Machine-learning estimates, not calculations

surrogate HSE06 gives Zn on C's site next to interstitial Be in 4H-SiC (remark: shallow levels aren't counted) a location of ε(+2/+1) above the valence band edge of 0.23 eV. surrogate HSE06 gives a nearest-neighbor pair of interstitial Cu and a Fe atom occupying a Hf site in monoclinic HfO2 (remark: shallow levels aren't counted) a ε(+2/+1) − E_V of 0.81 eV. ML-HSE06 predicts that a complex of K occupying one Al site and substitutional Mg on the Al site at nearest-neighbour separation in wurtzite AlN (P63mc) (remark: shallow levels aren't counted) has a ε(-2/-3) − E_V of 2.75 eV. ML-estimated HSE06 gives Cl at a N site paired with a Mo_Ga substitution in wurtzite GaN (remark: shallow levels aren't counted) a +3/+2 level, VBM-referenced of 1.23 eV. ML-estimated HSE06 gives N on O's site next to interstitial Co in c-In2O3 (remark: shallow levels aren't counted) a +2/+1 charge-state transition energy above the VBM of 1.52 eV.